# Output of a DFT surrogate for materials that may not exist (not first-principles results)

[ML-r2SCAN, from the Fermi surface] Ag3Nb3In (R3): average plasma frequency = 3.35 eV
[ML-r2SCAN+rVV10] C13H12Cl3N3Zn (P-1): estimated bandgap = 2.75 eV
[ML-r2SCAN+rVV10] Si0.8In0.2O1.9 glass (remark: a learned potential made the glass): ρ = 3.01 g/cm³
[ML-r2SCAN+U] InMgTlBr6 (P21/c): enthalpy of formation = -1.22 eV per atom
[ML-r2SCAN+rVV10] ZnTmTlSe3 (Cmcm), T/K = 300: isotope-pure lattice thermal conductivity (LTC) = 0.88 W/m-K
[ML-r2SCAN meta-GGA] BaRaLi2Sc2S6 (Cmcm) (remark: without LO-TO splitting): highest-frequency Γ mode without LO–TO splitting = 428 cm⁻¹
[ML-r2SCAN meta-GGA] RbBiSe2O8 (R-3): electron effective mass = 0.68 m₀
[ML-r2SCAN meta-GGA] C3H7MgNO7 (I41/acd): αV/3 at 300 K = 17.3 ppm/°C